ML-r2SCAN+rVV10 gives RbH [Fm-3m] a frequency of the highest phonon mode of 789 cm-1.

ML-r²SCAN predicts that Sr2OS [I-42d] has a frequency of the highest phonon mode of 435 cm-1.

ML-r2SCAN+U predicts that trigonal Mn2CaFr3F9 [#164] has a frequency of the highest phonon mode of 446 cm-1.

ML-r²SCAN gives AgZrF5 [Immm] a frequency of the highest phonon mode of 683 cm-1.

ML-r²SCAN gives orthorhombic NiZr2Se4 [#63] a frequency of the highest phonon mode of 268 cm-1.

ML-r2SCAN+U gives trigonal CrLaCu2O4 [#164] a frequency of the highest phonon mode of 743 cm-1.

ML-r²SCAN gives monoclinic Al5CoTe3O18 [#12] a frequency of the highest phonon mode of 875 cm-1.

ML-r²SCAN predicts that cubic FeEuKH6 [#216] has a frequency of the highest phonon mode of 1729 cm-1.

ML-r²SCAN predicts that monoclinic CsC2AsH6Se2 [#15] has a frequency of the highest phonon mode of 3127 cm-1.

ML-r²SCAN predicts that Ba2CaC6O6N6 [R-3] has a frequency of the highest phonon mode of 1624 cm-1.

ML-r²SCAN predicts that Zn4O3S [P-4m2] has a frequency of the highest phonon mode of 543 cm-1.

ML-r2SCAN+rVV10 predicts that tetragonal C12H16NaBF4N4O2 [#81] has a frequency of the highest phonon mode of 3355 cm-1.